Output of a DFT surrogate (not first-principles results):

LaHoAg2 [No. 123]
functional: ML-r²SCAN
width of hyperbolic range: 0.00 eV